Task: estimate the ML-r²SCAN result for ZrIrNi [I4mm].
Answer: estimated band gap 0.0 eV

Task: estimate the ML-r²SCAN result for Sc4GeSe2S [P2/m].
Answer: estimated band gap 0.0 eV

Task: estimate the ML-HSE06 result for Sc6Se5S [C2/m].
Answer: estimated band gap 0.0 eV

Q: What does ML-r²SCAN give for MnPdCu2 [I4/mmm]?
A: The estimated band gap is 0.0 eV.